Machine-learning estimates, not calculations

compound  space group  system  method  remark  result
β-Ga2O3  -  nickel atom at an interstitial site beside a carbon interstitial  ML-HSE06  shallow levels aren't counted  transition level above valence band (+4/+3) 1.63 eV
corundum (Al2O3)  -  Co interstitial immediately neighbouring the Zn-on-Al substitution  ML-HSE06  shallow levels aren't counted  ε(+1/0) − E_V 3.85 eV
silicon  -  nearest-neighbour pair of one Zn atom in place of a host Si atom and the Sb_Si substitutional defect  ML-estimated HSE06  shallow levels aren't counted  energy of the 0/-1 transition above the valence band top 0.29 eV
zinc-blende InP  -  As on In's site next to N on P's site  ML-predicted HSE06  shallow levels aren't counted  thermodynamic charge transition level (+1/0) from the valence band 0.57 eV
monoclinic ZrO2  -  As_O-Ge_Zr pair  estimated HSE06  shallow levels aren't counted  E(+1/-1) − E_VBM 2.56 eV
zircon (ZrSiO4)  -  nearest-neighbor pair of Ge replacing a Si atom and an As atom occupying an O site  ML-predicted HSE06  shallow levels aren't counted  +1/0 thermodynamic level (from VBM) 2.65 eV
wurtzite AlN  -  single Ti atom replacing Al and Fe occupying one Al site on neighbouring sites  estimated HSE06  shallow levels aren't counted  transition level for 0/-1 relative to the VBM 4.06 eV
2H-WSe2  P63/mmc  Ge_W-Ge_W complex  ML-predicted HSE06  shallow levels aren't counted  energy of the -2/-3 transition above the valence band top 1.33 eV
4H-SiC  -  Al on C's site next to Cl on C's site  estimated HSE06  shallow levels aren't counted  position of the +1/0 level above the VBM 2.5 eV
rutile TiO2  -  Cu_Ti-S_O pair  ML-predicted HSE06  shallow levels aren't counted  ε(+7/+5) referenced to the valence band edge 0.29 eV
polar orthorhombic HfO2  -  sulfur on the oxygen site beside lanthanum substituting for hafnium  ML-estimated HSE06  shallow levels aren't counted  energy of the -1/-2 transition above the valence band top 5.82 eV
orthorhombic Si2N2O  -  As on Si's site next to Li on Si's site  ML-estimated HSE06  shallow levels aren't counted  transition level for -1/-2 relative to the VBM 2.46 eV
zinc-blende GaAs  F-43m  Mn_Ga substitution paired with Zn at a Ga site  ML-HSE06  shallow levels aren't counted  0/-1 charge-state transition energy above the VBM 0.36 eV
α-Ge  -  extra Ge atom between lattice sites and one Cu atom in an interstitial position on neighbouring sites  ML-predicted HSE06  shallow levels aren't counted  ε(+1/0) referenced to the valence band edge 0.69 eV